Learned estimates of DFT results

## CdZnTe2(100) (P-4m2) [zincblende (110)] grown on BeTe(110) (F-43m)
ML-r2SCAN+rVV10 results
remark: this method failed a lab check
separation work: 0.33 J/m²

## P63/mmc Pm(0001) on Fd-3m ZnRh2O4(100)
ML-r2SCAN+rVV10 results
remark: this method failed a lab check
separation work: 5.91 J/m²

## P42/mnm MgF2(100) on P4/nmm AgLaOS(001)
ML-r2SCAN+rVV10 results
remark: this method failed a lab check
separation work: 0.31 J/m²

## GeO2(110) (P4_2/mnm) grown on YNiSb(110) (F-43m)
ML-r2SCAN+rVV10 results
remark: this method failed a lab check
separation work: 1.67 J/m²

## Co2FeAl(111) (Fm-3m) grown on GaN(110) (F-43m)
ML-r2SCAN+rVV10 results
remark: this method failed a lab check
separation work: 2.77 J/m²

## Fm-3m KBr(100) on F-43m ZnS(110)
ML-r2SCAN+rVV10 results
remark: this method failed a lab check
separation work: 0.20 J/m²

## Fm-3m Co2FeAl(100) on Pnma SrRuO3(010)
ML-r2SCAN+rVV10 results
remark: this method failed a lab check
separation work: 4.44 J/m²

## Fm-3m Pb(110) on P63mc InN(0001)A
ML-r2SCAN+rVV10 results
remark: this method failed a lab check
separation work: 1.76 J/m²

## Fm-3m Ag(110) on Cmc21 Si2N2O(110)
ML-r2SCAN+rVV10 results
remark: this method failed a lab check
separation work: 1.31 J/m²

## Im-3m Nb(100) on I4/mmm Ca4Sb2O(001)
ML-r2SCAN+rVV10 results
remark: this method failed a lab check
separation work: 1.44 J/m²

## V2AlC(0001) (P6_3/mmc) grown on CaF2(111) (Fm-3m)
ML-r2SCAN+rVV10 results
remark: this method failed a lab check
separation work: 0.74 J/m²

## TiSi2(010) (Cmcm) grown on K3OI(100) (Pm-3m)
ML-r2SCAN+rVV10 results
remark: this method failed a lab check
separation work: 1.74 J/m²

## Al(111) (Fm-3m) grown on Pd3B(001) (Pnma)
ML-r2SCAN+rVV10 results
remark: this method failed a lab check
separation work: 3.51 J/m²

## Fm-3m NaCl(100) on P3121 Se(10-10)
ML-r2SCAN+rVV10 results
remark: this method failed a lab check
separation work: 0.20 J/m²

## W(100) (Im-3m) grown on MoO2(101) (P4_2/mnm)
ML-r2SCAN+rVV10 results
remark: this method failed a lab check
separation work: 4.71 J/m²

## Na2PtO2(001) (Immm) grown on La2Hf2O7(110) (Fd-3m)
ML-r2SCAN+rVV10 results
remark: this method failed a lab check
separation work: 0.94 J/m²

## MoO3(100) (Pnma) grown on PbTiO3(210) (P4mm)
ML-r2SCAN+rVV10 results
remark: this method failed a lab check
separation work: 0.50 J/m²

## Sn(100) (I4_1/amd) grown on NdSb(100) (Fm-3m)
ML-r2SCAN+rVV10 results
remark: this method failed a lab check
separation work: 0.86 J/m²

## Pt(111) (Fm-3m) grown on MgTe(11-20) (P6_3mc)
ML-r2SCAN+rVV10 results
remark: this method failed a lab check
separation work: 1.77 J/m²

## Pnma NaMgF3(001) on P42/mnm TiO2(101)
ML-r2SCAN+rVV10 results
remark: this method failed a lab check
separation work: 1.72 J/m²

## Ca4As2O(101) (I4/mmm) grown on BaZrN2(001) (P4/nmm)
ML-r2SCAN+rVV10 results
remark: this method failed a lab check
separation work: 1.08 J/m²

## Pnma Mg2SiO4(100) on Pm-3m CsCl(110)
ML-r2SCAN+rVV10 results
remark: this method failed a lab check
separation work: 0.74 J/m²

## BaNbO3(100) (Pm-3m) grown on BiInO3(100) (Pna2_1)
ML-r2SCAN+rVV10 results
remark: this method failed a lab check
separation work: 2.01 J/m²

## Fm-3m LiF(100) on R-3m RbDyO2(10-11)
ML-r2SCAN+rVV10 results
remark: this method failed a lab check
separation work: 0.35 J/m²